At the ML-HSE06 level, tetragonal ReNCl4 [I4, tetragonal] shows a high-frequency dielectric constant of 4.40.

At the ML-r2SCAN+U and HSE06 level, orthorhombic MnS2O5 [Pbcn, orthorhombic] shows a high-frequency dielectric constant of 2.84.

According to ML-HSE06, FrKH2Pd2O2F8 [C2] has a high-frequency dielectric constant of 2.63.

According to ML-r2SCAN, IrSn2O6 [P42/mnm] has a r2SCAN high-frequency relative permittivity of 6.18.

According to ML-r2SCAN, SrSb2O6 [Pnma] has a high-frequency dielectric constant of 3.70.

According to ML-HSE06, orthorhombic SrSn2O5 [I2_12_12_1, orthorhombic] has a high-frequency dielectric constant of 3.59.

At the ML-HSE06 level, AgAsO2 [C2] shows a high-frequency dielectric constant of 3.90.

At the ML-HSE06 level, SrMg2N4O15 [Pa-3] shows a high-frequency dielectric constant of 2.30.

According to ML-r2SCAN and r2SCAN+rVV10, orthorhombic Tm2GaCuGeTe5Se [I2_12_12_1, orthorhombic] has a high-frequency dielectric constant of 13.7.

According to ML-HSE06, rhombohedral Sm2YTa3O12 [R-3c, rhombohedral] has a high-frequency dielectric constant of 4.04.

According to ML-r2SCAN, monoclinic SrHfGe2O7 [C2, monoclinic] has a r2SCAN high-frequency relative permittivity of 3.40.

According to ML-r2SCAN, monoclinic SrScAlTiS6 [P2_1, monoclinic] has a r2SCAN high-frequency relative permittivity of 7.49.

According to ML-r2SCAN, monoclinic SrP3 [C2/m, monoclinic] has a r2SCAN high-frequency relative permittivity of 9.2.

According to ML-r2SCAN, tetragonal Ba2CuScO4 [P4/mmm, tetragonal] has a r2SCAN high-frequency relative permittivity of 4.44.

At the ML-r2SCAN+U level, trigonal Mo3Ge2O13 [P31m, trigonal] shows a high-frequency dielectric constant of 3.87.

At the ML-r2SCAN+U and HSE06 level, monoclinic Na3AlB4O9 [P2_1/m, monoclinic] shows a high-frequency dielectric constant of 2.36.

At the ML-r2SCANh level, BeHg2S3 [Cmc21] shows a high-frequency dielectric constant of 6.70.

According to ML-r2SCAN, triclinic La3BP4O12 [P1, triclinic] has a high-frequency dielectric constant of 3.58.

According to ML-HSE06, trigonal BaTiTeO6 [P-31c, trigonal] has a high-frequency dielectric constant of 3.47.

At the ML-HSE06 level, monoclinic Sr7S4O19 [C2/m, monoclinic] shows a high-frequency dielectric constant of 2.77.

According to ML-HSE06, on the structure from r2SCAN+U, triclinic FeAsO4 [P1, triclinic] has a high-frequency dielectric constant of 3.06.

According to ML-PBEsol+U, K5MnHfNbO5F6 [P-421m] has a high-frequency dielectric constant of 3.12.

At the ML-r2SCAN level, Fr2U3O8(TeO3)2 [P-1] shows a high-frequency dielectric constant of 3.55.

According to ML-r2SCAN, rhombohedral Sb2TeS2 [R3m, rhombohedral] has a r2SCAN high-frequency relative permittivity of 20.8.

According to ML-HSE06, rhombohedral BaThO3 [R3m, rhombohedral] has a high-frequency dielectric constant of 3.84.

According to ML-r2SCAN, monoclinic NaNb13O33 [C2/m, monoclinic] has a r2SCAN high-frequency relative permittivity of 4.74.

According to ML-r2SCAN, Rb2H2Se [C2/c] has a r2SCAN high-frequency relative permittivity of 2.94.

According to ML-HSE06, alpha-UOF4 has a high-frequency dielectric constant of 2.42.

At the ML-r2SCAN level, tetragonal Cd2Li2TeSeF2 [P4mm, tetragonal] shows a high-frequency dielectric constant of 4.85.

According to ML-PBE0, hexagonal BaClF3 [P-6m2, hexagonal] has a high-frequency dielectric constant of 2.51.

At the ML-r2SCAN and r2SCAN+rVV10 level, tetragonal Rb2CdSiTe4 [I-42m, tetragonal] shows a high-frequency dielectric constant of 5.92.

According to ML-r2SCAN, triclinic KGd(CO3)2 [P-1, triclinic] has a high-frequency dielectric constant of 2.73.